Surrogate-model predictions

| Crystal | Symmetry | Case | Theory | Remark | Result |
|---|---|---|---|---|---|
| zinc-blende BN | - | Si substituting for N next to a Fe interstitial | ML-HSE06 | shallow levels aren't counted | transition level for +2/+1 relative to the VBM 0.79 eV |
| InP | - | interstitial S atoms in charge state -2, zinc-blende | ML-r2SCAN | - | long-range migration barrier 1.12 eV |
| o-HfO2 | Pca21 | Se on O's site next to interstitial C | ML-HSE06 | - | binding energy of the -2 complex 0.48 eV |
| bixbyite Y2O3 | - | F at an O site beside C on the O site | estimated HSE06 | shallow levels aren't counted | thermodynamic +3/+2 level above the valence band 2.66 eV |
| CdTe | - | vacancy-mediated Mo_Cd (V_Cd partner) carrying total charge +2, zinc-blende | ML-estimated HSE06 | - | migration enthalpy 1.93 eV |
| HfZrO4 | Pc | In_Hf-Ti_Hf complex, an ordered alloy | ML-estimated HSE06 | - | complex binding energy with E_F at the conduction band's bottom -0.24 eV |
| rutile SnO2 | P42/mnm | Ge at a Sn site next to a V_O vacancy | estimated HSE06 | - | binding energy (positive if they attract) (between neutral defects) 0.4 eV |
| m-ZrO2 | - | C_O-Li_Zr complex | estimated HSE06 | shallow levels aren't counted | +5/+3 charge-state transition energy above the VBM 1.27 eV |
| alpha-Al2O3 | R-3c | 1NN complex of Zn substituting for Al with Fe substituting for Al | estimated HSE06 | - | binding energy with pair and constituents neutral 0.78 eV |
| beta-SiC | - | Ba on Si's site next to Cl on C's site | surrogate HSE06 | - | stabilization energy of the pair in Ba_Si(-1) + Cl_C(+3) → Ba_Si–Cl_C(+2) 2.8 eV |
| La2O3 | - | Y(i)(+3), hexagonal | estimated HSE06 | - | migration barrier 1.59 eV |
| alpha-quartz SiO2 | P3221 | Zn in place of one Si atom next to a F interstitial | ML-predicted HSE06 | - | neutral complex dissociation energy 1.4 eV |
| β-Ga2O3 | - | single Ge atom replacing Ga next to C at a site normally held by O | ML-estimated HSE06 | shallow levels aren't counted | +5/+1 level below the conduction band minimum 2.23 eV |
| bulk 2H-WSe2 | - | substitutional Mo on the W site and Ca at a site normally held by W side by side | ML-estimated HSE06 | shallow levels aren't counted | transition level for -2/-3 relative to the VBM 1.11 eV |
| hexagonal GaN | - | As occupying one Ga site with a vacancy left by a missing N atom as its nearest neighbour | ML-predicted HSE06 | - | binding energy evaluated at the valence band's top -1.41 eV |
| zinc-blende GaAs | - | nearest-neighbor pair of a missing As atom and F substituting for As | surrogate HSE06 | - | binding energy (positive if they attract) (Fermi level at the valence band's top) -0.01 eV |